Rough figures, taken from calculations and perturbed at random

compound & case & theory & remark & binding energy (positive if they attract) (Lu_Hf(-1) + N_O(+4) → Lu_Hf–N_O(+3)) [eV] \\
\hline
monoclinic HfO2 & lutetium on the hafnium site paired with a nitrogen atom occupying an oxygen site & approximate HSE06 & the host may rearrange around Lu_Hf–N_O(+3) & 1.26 \\